These calculated values have been blurred a little, so none is exact.

Note on substitutional Mg on the Si site adjacent to substitutional Ga on the Si site (MgSi–GaSi) in 4H-SiC (P6_3mc): (−/2−) defect level below the bottom of the conduction band with approximate hybrid DFT (HSE06) is about 2.0 eV.
The entry for a vertical GaSe/HfSeS heterostructure of monolayers (remark: this method failed a lab check: barrier for holes) records the approximate r2SCAN+rVV10 with HSE06 band edges Ev(HfSeS) - Ev(GaSe) as 0.18 eV.
Estimated Ev(PbO) - Ev(BiOCl) for a vertical BiOCl/PbO heterostructure of monolayers (remark: this method failed a lab check: barrier for holes) (approximate r2SCAN+rVV10 with HSE06 band edges): about 2.96 eV.
According to approximate HSE06+SOC, the Ev(In0.75Al0.25As0.5P0.5) - Ev(InAs0.25P0.75) for In0.75Al0.25As0.5P0.5/InAs0.25P0.75 on InP(110) equals about 0.0 eV.
For substitutional Si on the Sc site adjacent to substitutional Si on the Sc site (SiSc–SiSc) in C-type Sc2O3, the approximate hybrid DFT (HSE06) complex binding energy (positive means attraction) for Si(Sc)⁻ + Si(Sc)⁻ -> (Si(Sc)-Si(Sc))²⁻ is 0.9 eV.
Modelling Ge on Al's site next to N on O's site in α-Al2O3 (R-3c) with approximate hybrid DFT (HSE06), one finds that the metastable (0/−) defect level below the bottom of the conduction band is 1.49 eV.
At the approximate hybrid DFT (HSE06) level, the migration barrier Em in the [0 0 1] direction for interstitial Cr (Cr(i)) diffusion in α-quartz SiO2 (neutral charge state, unpaired electrons: 4) is about 1.1 eV.
For a system consisting of Mo(110) on Li3PO4(110) (lithiophosphate structure) (remark: this method failed a lab check: a work of adhesion's change between two substrates), the approximate r2SCAN+rVV10 ideal work of separation is 0.79 J/m².
The approximate DFT (r2SCAN) functional places the (+/−) defect level above the top of the valence band for Cl on Te's site next to a vacancy of Te in ZnTe (F-43m) (remark: the host may rearrange around Cl_Te–v_Te(+1); the host may rearrange around Cl_Te–v_Te(-1)) at about 1.33 eV.
In this work, the Schottky barrier to the conduction band for Sc3Si5 on Si(110), with segregated P (remark: this method failed its lab check) at the approximate r2SCAN with HSE06 band edges level is about 0.45 eV.
